# Learned estimates of DFT results for known or invented materials

ML-HSE06 run on ZnNiAs2O7 in #2 finished: refractive index anisotropy (Δn) = 0.052
ML-HSE06 run on TlBaNbO4 in #62 finished: refractive index anisotropy (Δn) = 0.043
ML-r2SCAN run on Ag3(SO4)F in #215 finished: refractive index anisotropy (Δn) = 0.003
ML-HSE06 run on Re2Ni2SbAsO14 in #5 finished: refractive index anisotropy (Δn) = 0.060
ML-r2SCAN run on Nd7Hf2Tl2P7O33 in Pm finished: refractive index anisotropy (Δn) = 0.033
ML-HSE06 run on SrAg2SiS4 in #23 finished: refractive index anisotropy (Δn) = 0.200
ML-r2SCAN+U and HSE06 run on CaNiP2O7 in P-1 finished: refractive index anisotropy (Δn) = 0.037
ML-r2SCAN+rVV10 and HSE06 run on GaPTeS3 in #1 finished: refractive index anisotropy (Δn) = 0.159
ML-HSEsol, of the electrons alone, at long wavelengths run on KLi3Ti5Nb4B2O25 in #15 finished: refractive index anisotropy (Δn) = 0.119
ML-HSE06 run on Ge3Se2S2 in #148 finished: refractive index anisotropy (Δn) = 0.295
ML-r2SCAN run on Ca2Zn2O2TeS in P3m1 finished: refractive index anisotropy (Δn) = 0.233
ML-r2SCAN run on RbCa2(HPO4)(PO4) in #8 finished: refractive index anisotropy (Δn) = 0.029